{"formula": "P31c Ge3N4(10-10) on Fm-3m Mg2Sn(110)", "xc": "ML-r2SCAN+rVV10 with HSE06 band edges", "valence-band offset (Ge3N4 minus Mg2Sn) [eV]": -2.31}
{"formula": "Dy2O3(110) (Ia-3)/Xe(100) (Fm-3m) heterointerface", "xc": "ML-r2SCAN+rVV10 with HSE06 band edges", "remark": "4f levels left out", "valence-band offset (Dy2O3 minus Xe) [eV]": 2.31}
{"formula": "Fm-3m HfO2(111) on R-3m KTbS2(0001)", "xc": "ML-r2SCAN+rVV10 with HSE06 band edges", "remark": "4f levels left out", "valence-band offset (HfO2 minus KTbS2) [eV]": -4.85}
{"formula": "Pnma Ba3GeO(010) on Fm-3m Cs2TeBr6(100)", "xc": "ML-r2SCAN+rVV10 with HSE06 band edges", "valence-band offset (Ba3GeO minus Cs2TeBr6) [eV]": 2.09}
{"formula": "Sr4P2O(110) (I4/mmm)/Si(100) (Fd-3m) heterointerface", "xc": "ML-r2SCAN+rVV10 with HSE06 band edges", "valence-band offset (Sr4P2O minus Si) [eV]": -0.35}
{"formula": "PtS(100) (P42/mmc)/Cu2CdGeS4(010) (Pmn21) heterointerface", "xc": "ML-r2SCAN+rVV10 with HSE06 band edges", "valence-band offset (PtS minus Cu2CdGeS4) [eV]": 0.62}
{"formula": "Ga3PO7(11-20) (R3m)/AgLaOS(001) (P4/nmm) heterointerface, coincidence cell 2", "xc": "ML-r2SCAN+rVV10 with HSE06 band edges", "valence-band offset (Ga3PO7 minus AgLaOS) [eV]": -2.48}
{"formula": "MgAs4(101) (P41212)/Bi2Al4O9(100) (Pbam) heterointerface", "xc": "ML-r2SCAN+rVV10 with HSE06 band edges", "valence-band offset (MgAs4 minus Bi2Al4O9) [eV]": 1.94}
{"formula": "I-4 Cu2ZnGeTe4(001) on F-43m GaAs(110)", "xc": "ML-r2SCAN+rVV10 with HSE06 band edges", "valence-band offset (Cu2ZnGeTe4 minus GaAs) [eV]": 0.21}
{"formula": "F-43m SiGe(110) on P42/mnm MgF2(100)", "xc": "ML-r2SCAN+rVV10 with HSE06 band edges", "valence-band offset (SiGe minus MgF2) [eV]": 6.89}
{"formula": "HfZrO4(001) (P21) [ferroelectric hafnia (100)]/Sr2SnS4(010) (Ama2) heterointerface, coincidence cell 2", "xc": "ML-r2SCAN+rVV10 with HSE06 band edges", "valence-band offset (HfZrO4 minus Sr2SnS4) [eV]": -2.17}
{"formula": "HfSe3(001) (P21/m)/ZrO2(110) (Fm-3m) heterointerface", "xc": "ML-r2SCAN+rVV10 with HSE06 band edges", "valence-band offset (HfSe3 minus ZrO2) [eV]": 0.43}